The following values are all machine-learning estimates of the named functional's results, rather than calculations or measurements. Some random noise has been added.

If ML-estimated HSE06 is used for the complex formed when an interstitial sulfur atom joins the vacancy-dopant cluster B4V in diamond cubic elemental silicon, the resulting sequential binding energy (energy with which the preformed neutral cluster holds one further neutral interstitial) is 5.0 eV.
ML-estimated HSE06 neutral-interstitial binding energy for the complex formed when an interstitial titanium atom joins a single Te2V defect in diamond cubic silicon (Fd-3m, cubic): 1.7 eV.
Property: binding energy (positive if they attract) (between neutral defects); system: the Nᵢ-Ru_Ge complex in zincblende Si₀.₅Ge₀.₅ (F4̄3m, chemically ordered alloy); ML-estimated HSE06 value: about 1.1 eV.
At the ML-estimated HSE06 level, the complex binding energy (neutral pair from neutral constituents, positive = bound) for a substitutional Sr impurity next to interstitial Pd in α-Ge is about 2.3 eV.
If you need the pairing energy (> 0 is attractive) for neutral pair from neutral constituents for the (W$_\text{i}$–Re$_\text{Ge}$) defect complex in germanium, ML-estimated HSE06 gives 2.18 eV.
The ML-estimated HSE06 number for the E_bind (positive = bound) for neutral pair from neutral constituents of a nearest-neighbor Cu_Ge–Ag_i pair in zincblende SiGe (chemically ordered alloy) is 1.3 eV.
For the E_bind for neutral defects (positive if bound) for the Re_Si–In_Si center in diamond cubic Si, the ML-estimated HSE06 value is about -0.31 eV.
[ML-estimated HSE06] The binding energy of the complex (neutral pair from neutral constituents, energy cost of separating the pair) for a Cl–Co defect pair (Cl_Ge–Co_i) in diamond-cubic germanium is about 1.58 eV.
In the ML-estimated HSE06 description of a vacancy whose nearest neighbours include two N and two Mg in diamond-cubic Ge, the total binding energy (neutral cluster relative to all its separate neutral parts, positive if bound) is 4.3 eV.
Density functional theory with ML-estimated HSE06 puts the binding energy (positive if they attract) (between neutral defects) for Cu on Ge's site next to Ga on Ge's site in zinc-blende SiGe (F-43m, an ordered alloy) at 0.23 eV.
For the Va_Si–Ag_i complex in Si-I, the binding energy E_b (neutral pair from neutral constituents, positive = bound) at the ML-estimated HSE06 level of theory is 3.7 eV.
The short answer is that the ML-estimated HSE06 incremental binding energy (separate cluster and interstitial minus the combined complex, all neutral) for a vacancy decorated with three Si on adjacent substitutional sites in diamond-cubic Ge (Fd-3m, no. 227) after capturing interstitial vanadium is 3.98 eV.
This section concerns a vacancy decorated with one In on adjacent substitutional sites in diamond-cubic Ge (Fd-3m) after capturing one titanium atom in an interstitial position (remark: all defects neutral), whose stepwise interstitial binding energy in ML-estimated HSE06 is 2.14 eV.
Property: incremental binding energy (separate cluster and interstitial minus the combined complex, all neutral); system: the complex formed when a single palladium interstitial joins a complex of one vacancy and three B on adjoining lattice sites in diamond-cubic germanium; ML-estimated HSE06 value: about 3.27 eV.
Within ML-estimated HSE06, the stepwise interstitial binding energy for a dopant-vacancy complex of composition Si3V in Ge with a single tungsten interstitial attached (remark: all defects neutral) comes to 4.3 eV.
Applied to one ruthenium atom in an interstitial position bound to a single BiV defect in α-Ge, ML-estimated HSE06 gives the interstitial binding energy (relative to the existing neutral cluster and a distant neutral interstitial, positive if bound) as 2.61 eV.
Modelling Mo on Ge's site next to Mo on Ge's site in diamond-cubic Ge (Fd-3m) with ML-estimated HSE06, one finds that the Eb (positive means attraction) for neutral defects is 1.73 eV.
